ML estimates for materials that may not exist (not first-principles results).

With ML-r2SCAN, we obtain for BaSrCoNiGe2 in Pm an interband ε2 (2 eV) of 10.8.
With ML-r2SCAN, we obtain for cubic Au2In7AlMg5Ca3 in Pm-3m an interband ε2 (2 eV) of 18.4.
Calculations on trigonal CuBiP (copper bismuth phosphide) in P3m1 with ML-r²SCAN+rVV10 yield an interband ε2 (2 eV) of 22.9.
Calculations on tetragonal intermetallic RhSc9Ga2 in P4/mmm with ML-r2SCAN yield an interband ε2 (2 eV) of 15.7.
Calculations on IrPd2Rh in R-3m with ML-r2SCAN yield an interband ε2 (2 eV) of 23.9.
Calculations on orthorhombic intermetallic Ta3Nb3Sn2 in Cmce with ML-r2SCAN yield an interband ε2 (2 eV) of 24.7.
With ML-r2SCAN, we obtain for Bi3Pd2 in R-3 an interband ε2 (2 eV) of 22.6.
With ML-r2SCAN, we obtain for hexagonal intermetallic Y3RhCu2Sn3 in P-62m an interband ε2 (2 eV) of 17.8.